Approximate values: calculated results with some random noise added.

For the Ir(Ga) alloy at 400 K, approximate DFT (r2SCAN) gives the strongest segregation energy as about -0.7 eV.
The approximate DFT (r2SCAN) prediction for the strongest segregation energy of Au in Ir at 800 K is about -1.21 eV.
At the approximate DFT (r2SCAN) level, the strongest segregation energy for Ru solute in hcp Co at 450 K is -0.26 eV.
Applied to the Cu(Re) alloy at 650 K, approximate DFT (r2SCAN) gives the strongest segregation energy as -0.50 eV.
Going by approximate DFT (r2SCAN), the strongest segregation energy for the Mo(Ti) alloy at 550 K should be 0.1 eV.
For the strongest segregation energy for the W(La) alloy at 850 K, the approximate DFT (r2SCAN) value is -3.55 eV.
For the strongest segregation energy of the Ni(Ru) alloy at 750 K, approximate DFT (r2SCAN) yields -0.4 eV.
Within the approximate DFT (r2SCAN) approximation, the strongest segregation energy for the Ag(Ba) alloy at 750 K takes the value about -1.43 eV.
We report the approximate DFT (r2SCAN) strongest segregation energy for Y in Co at 450 K as about -2.8 eV.
With approximate DFT (r2SCAN), the strongest segregation energy for Cd in Rh at 700 K is about -1.23 eV.
